Surrogate-model predictions

estimated hybrid DFT (HSE06) gives a rhenium–zirconium defect pair (Re_Zr–Zr_O) in monoclinic O2Zr (remark: shallow levels aren't counted) a (+5/+4) level relative to the valence band maximum of 2.52 eV.
estimated hybrid DFT (HSE06) gives a lanthanum–carbon defect pair (La_Sr–C_i) in tetragonal O3SrTi (remark: shallow levels aren't counted) a (+1/0) level relative to the valence band maximum of 2.99 eV.
estimated hybrid DFT (HSE06) gives Zn on Si's site next to interstitial F in 4H-SiC in P63mc (remark: shallow levels aren't counted) a (0/−1) level relative to the valence band maximum of 0.75 eV.
estimated hybrid DFT (HSE06) gives a magnesium–oxygen defect pair (Mg_Hf–O_i) in HfO2 in Pca21 (remark: shallow levels aren't counted) a (+1/0) level relative to the valence band maximum of 0.95 eV.
ML-predicted hybrid DFT (HSE06) gives a carbon–iron defect pair (C_Al–Fe_Al) in wurtzite AlN in P63mc (remark: shallow levels aren't counted) a (−1/−2) level relative to the valence band maximum of 4.42 eV.
ML-predicted hybrid DFT (HSE06) gives a scandium–potassium defect pair (Sc_Sn–K_i) in cassiterite (O2Sn) (remark: shallow levels aren't counted) a (+1/0) level relative to the valence band maximum of 0.47 eV.
ML-predicted hybrid DFT (HSE06) gives a vacancy–beryllium defect pair (Vac_O–Be_i) in monoclinic Ga2O3 (remark: shallow levels aren't counted) a (+2/0) level relative to the valence band maximum of 3.98 eV.
ML-hybrid DFT (HSE06) gives Se on O's site next to a vacancy of O in bixbyite In2O3 in Ia-3 (remark: shallow levels aren't counted) a (+8/+6) level relative to the valence band maximum of 0.06 eV.
ML-predicted hybrid DFT (HSE06) predicts that As on Ti's site next to interstitial F in rutile TiO2 in P42/mnm (remark: shallow levels aren't counted) has a (+1/0) level relative to the valence band maximum of 0.64 eV.
estimated hybrid DFT (HSE06) gives a germanium–selenium defect pair (Ge_Zr–Se_O) in ordered Hf0.5Zr0.5O2 in Pc (an ordered alloy) (remark: shallow levels aren't counted) a (+6/+4) level relative to the valence band maximum of 0.77 eV.
ML-predicted hybrid DFT (HSE06) gives a magnesium–yttrium defect pair (Mg_Si–Y_Si) in low quartz (O2Si) (remark: shallow levels aren't counted) a (−2/−3) level relative to the valence band maximum of 4.96 eV.
surrogate hybrid DFT (HSE06) gives a scandium–tantalum defect pair (Sc_La–Ta_La) in hexagonal La2O3 in P-3m1 (remark: shallow levels aren't counted) a (+3/+2) level relative to the valence band maximum of 0.35 eV.
ML-hybrid DFT (HSE06) predicts that Cu on Sn's site next to Sb on Sn's site in alpha-SnO in P4/nmm (remark: shallow levels aren't counted) has a (+1/0) level relative to the valence band maximum of 0.07 eV.
ML-hybrid DFT (HSE06) predicts that an oxygen–potassium defect pair (O_P–K_i) in cubic InP in F-43m (remark: shallow levels aren't counted) has a (+2/+1) level relative to the valence band maximum of 0.78 eV.
estimated hybrid DFT (HSE06) predicts that a titanium-on-boron substitution neighboring vanadium at an interstitial site in BN in F-43m (remark: shallow levels aren't counted) has a (+4/+3) level relative to the valence band maximum of 0.46 eV.
ML-predicted hybrid DFT (HSE06) predicts that a silicon–cobalt defect pair (Si_Y–Co_i) in cubic O3Y2 in Ia-3 (remark: shallow levels aren't counted) has a (−2/−3) level relative to the valence band maximum of 5.53 eV.
ML-estimated hybrid DFT (HSE06) gives a manganese–manganese defect pair (Mn_i–Mn_i) in wurtzite OZn in P63mc (remark: shallow levels aren't counted) a (+4/+2) level relative to the valence band maximum of 0.81 eV.
surrogate hybrid DFT (HSE06) gives a potassium–silicon defect pair (K_C–Si_C) in C in Fd-3m (remark: shallow levels aren't counted) a (+2/+1) level relative to the valence band maximum of 0.14 eV.
ML-estimated hybrid DFT (HSE06) predicts that a tin–manganese defect pair (Sn_Si–Mn_i) in hafnon (HfO4Si) (remark: shallow levels aren't counted) has a (+4/+3) level relative to the valence band maximum of 1.02 eV.
estimated hybrid DFT (HSE06) predicts that C on N's site next to Ta on Si's site in β-Si3N4 in P63/m (remark: shallow levels aren't counted) has a (−1/−2) level relative to the valence band maximum of 5.25 eV.
surrogate hybrid DFT (HSE06) gives In on Al's site next to interstitial H in zinc-blende AlAs in F-43m (remark: shallow levels aren't counted) a (+1/−1) level relative to the valence band maximum of 1.05 eV.
ML-predicted hybrid DFT (HSE06) predicts that a phosphorus–chromium defect pair (P_Al–Cr_i) in theta-Al2O3 (remark: shallow levels aren't counted) has a (+4/+3) level relative to the valence band maximum of 1.75 eV.
ML-hybrid DFT (HSE06) predicts that a hafnium–tellurium defect pair (Hf_Ga–Te_Sb) in zinc-blende GaSb (remark: shallow levels aren't counted) has a (+2/0) level relative to the valence band maximum of 0.56 eV.
estimated hybrid DFT (HSE06) gives a ruthenium–sodium defect pair (Ru_Si–Na_i) in zinc-blende Si0.5Ge0.5 in F-43m (an ordered alloy) (remark: shallow levels aren't counted) a (+2/+1) level relative to the valence band maximum of 0.16 eV.